Surrogate-model predictions

formula & functional & remark & result \\
\hline
Co$_{2}$AlSi$_{2}$(0001) deposited on LaMg$_{2}$(111) & ML-r2SCAN+rVV10 & - & work of separation per unit area 3.02 J m⁻² \\
Ca(001) on LiYF4(101) (scheelite structure) & ML-r2SCAN+rVV10 & this method failed a lab check: a work of adhesion's change between two substrates & interface separation energy 0.61 J m⁻² \\